# Learned estimates of DFT results for known or invented materials (not first-principles results)

| formula | symmetry | functional | resistivity times mean free path [×10⁻¹⁶ Ω m²] |
|---|---|---|---|
| BaBi<sub>4</sub>Se<sub>5</sub> | I4/mmm | ML-r2SCAN+rVV10 | 23.1 |
| Cd4Co9Si6Ir3 | P1 | ML-r2SCAN | 35.2 |
| Ba<sub>3</sub>Hg<sub>5</sub> | P6<sub>3</sub>/mmc | ML-r2SCAN | 28.2 |
| BaRuAuLa2 | Imm2 | ML-r2SCAN | 23.9 |
| TiCuAl<sub>2</sub> | P4/mmm | ML-r2SCAN | 12.7 |
| FePd<sub>2</sub>Au<sub>6</sub> | C2/m | ML-r2SCAN | 15.3 |
| In<sub>3</sub>MgCu<sub>2</sub> | P4/mmm | ML-r2SCAN | 10.0 |
| YZr<sub>5</sub>N<sub>4</sub> | C2/m | ML-r2SCAN | 21.4 |
| Ca<sub>3</sub>SnAl | Cmcm | ML-r2SCAN | 28.0 |
| TiWMoCo | F-43m | ML-r2SCAN | 13.0 |
| Sc<sub>2</sub>Pd<sub>3</sub>Ge<sub>5</sub> | Ibam | ML-r2SCAN | 25.7 |
| YNi<sub>5</sub>Si<sub>2</sub> | Immm | ML-r2SCAN | 15.8 |
| ZrIn<sub>3</sub>Cu<sub>3</sub>Sn<sub>3</sub> | I-43m | ML-r2SCAN | 26.2 |
| YIr<sub>2</sub>Ge<sub>2</sub> | I4/mmm | ML-r2SCAN | 16.8 |
| Mo<sub>3</sub>Ir<sub>5</sub> | Amm2 | ML-r2SCAN | 11.6 |
| calcium digermanide (CaGe<sub>2</sub>) | P-62m | ML-r2SCAN | 43.1 |
| TiHfNi10 | Pmmm | ML-r2SCAN | 11.5 |
| Hf<sub>6</sub>Mg<sub>2</sub>Zn<sub>6</sub>NiIrN<sub>5</sub> | Pmmm | ML-r2SCAN | 23.7 |
| Pd<sub>2</sub>TeSb | Pbcm | ML-r2SCAN | 14.7 |
| Zn<sub>2</sub>Ni<sub>6</sub>Sc | C2/m | ML-r2SCAN | 12.5 |
| Zr<sub>5</sub>Rh<sub>6</sub>Ga | Immm | ML-r2SCAN | 16.8 |
| AlRh<sub>2</sub>Au<sub>3</sub> | Amm2 | ML-r2SCAN | 13.3 |
| Co<sub>16</sub>Cu<sub>4</sub>GePd<sub>3</sub> | C2/m | ML-r2SCAN | 10.8 |
| Rh<sub>2</sub>HfGa | P6<sub>3</sub>/mmc | ML-r2SCAN | 13.7 |
| Y<sub>3</sub>ZnSi<sub>3</sub> | C2/m | ML-r2SCAN | 32.4 |
| Zr<sub>12</sub>Sc<sub>8</sub>Ga<sub>5</sub>Pd<sub>5</sub>C<sub>10</sub> | P4mm | ML-r2SCAN | 31.1 |
| Cu2Sn3Te6 | C2/m | ML-r2SCAN | 25.5 |
| La<sub>2</sub>PdRu | Fm-3m | ML-r2SCAN | 26.3 |
| Zr6ZnIr8Pd | R-3m | ML-r2SCAN | 20.2 |
| Ag<sub>2</sub>RhTi | P4/mmm | ML-r2SCAN | 13.8 |
| Pd<sub>3</sub>As<sub>4</sub> | I-43d | ML-r2SCAN+rVV10 | 19.7 |
| NbAl<sub>4</sub>Pt | C2/m | ML-r2SCAN | 20.9 |